ML-r²SCAN gives amorphous Zn83W11S6 oxide (remark: a learned potential made the glass) a static dielectric constant of 13.
ML-r²SCAN gives amorphous Al42Hf26C20Zr12 oxynitride with 50% N (remark: a learned potential made the glass) a static dielectric constant of 16.
ML-r²SCAN gives TiO₂-La₂O₃ glass (27.4 mol% La₂O₃, balance TiO₂) (remark: a learned potential made the glass) a static dielectric constant of 26.
ML-r²SCAN predicts that SrO-Y₂O₃-HfO₂ glass (24.2 mol% Y₂O₃ and 23.6 mol% HfO₂, balance SrO) (remark: a learned potential made the glass) has a static dielectric constant of 16.
ML-r²SCAN predicts that Ge₀.₇₂Si₀.₂₈O₁.₈₅N₀.₁ glass (remark: a learned potential made the glass) has a static dielectric constant of 5.4.
ML-r²SCAN predicts that Si₀.₀₉B₀.₃₂C₀.₃₄N₀.₂₅ glass (2.987 g/cm3) (remark: a learned potential made the glass) has a static dielectric constant of 11.
ML-r²SCAN gives S₅₃Si₄₇ glass (remark: a learned potential made the glass) a static dielectric constant of 6.3.
ML-r²SCAN predicts that La₂O₃-Ta₂O₅-Bi₂O₃ glass (35 mol% Ta₂O₅ and 27 mol% Bi₂O₃, balance La₂O₃) (remark: a learned potential made the glass) has a static dielectric constant of 23.
ML-r²SCAN gives amorphous Ca93Zn7 oxide (remark: a learned potential made the glass) a static dielectric constant of 14.
ML-r²SCAN gives Al₂O₃-Y₂O₃-ZrO₂ glass (31.5 mol% Y₂O₃ and 14.8 mol% ZrO₂, balance Al₂O₃) (remark: a learned potential made the glass) a static dielectric constant of 13.
ML-r²SCAN gives SiO₂-ZrO₂-CaO-Al₂O₃ glass (14.6 mol% ZrO₂, 9.4 mol% CaO and 4.2 mol% Al₂O₃, balance SiO₂) (remark: a learned potential made the glass) a static dielectric constant of 6.2.
ML-r²SCAN predicts that Sc₀.₆₉Mg₀.₃₁O₁.₁N₀.₁₆ glass (remark: a learned potential made the glass) has a static dielectric constant of 18.
ML-r²SCAN predicts that Al₂O₃-ZrO₂-Ta₂O₅ glass (31.2 mol% Al₂O₃ and 13.8 mol% Ta₂O₅, balance ZrO₂) (remark: a learned potential made the glass) has a static dielectric constant of 16.
ML-r²SCAN gives amorphous Co87Ti13 oxide (remark: a learned potential made the glass) a static dielectric constant of 15.
ML-r²SCAN predicts that B₂O₃-HfO₂-Nb₂O₅ glass (32.1 mol% B₂O₃ and 10.7 mol% Nb₂O₅, balance HfO₂) (remark: a learned potential made the glass) has a static dielectric constant of 12.
ML-r²SCAN gives W₆₂H₃₀N₈ glass (2.139 g/cm3) (remark: a learned potential made the glass) a static dielectric constant of 16.
ML-r²SCAN predicts that Hf₀.₇₁Na₀.₂₄Sr₀.₀₅O₁.₂₆N₀.₂₂ glass (remark: a learned potential made the glass) has a static dielectric constant of 17.
ML-r²SCAN predicts that SiO₂-Al₂O₃-B₂O₃-BaO glass (13.7 mol% Al₂O₃, 8.3 mol% BaO and 5.4 mol% B₂O₃, balance SiO₂) (remark: a learned potential made the glass) has a static dielectric constant of 5.2.
ML-r²SCAN gives amorphous Ti58Si20La17W5 oxide (remark: a learned potential made the glass) a static dielectric constant of 20.
ML-r²SCAN gives amorphous Sb28B10Se62 (remark: a learned potential made the glass) a static dielectric constant of 20.
ML-r²SCAN predicts that Ge₄₃Te₂₉Si₂₈ glass (remark: a learned potential made the glass) has a static dielectric constant of 20.
ML-r²SCAN gives amorphous Ga20S29Te37Se14 (remark: a learned potential made the glass) a static dielectric constant of 21.
ML-r²SCAN predicts that Zr₀.₇Hf₀.₁₃Ta₀.₁₁Si₀.₀₆O₁.₆₈N₀.₂₅ glass (remark: a learned potential made the glass) has a static dielectric constant of 23.
ML-r²SCAN gives amorphous Si59B41 oxynitride with 16% N (remark: a learned potential made the glass) a static dielectric constant of 4.1.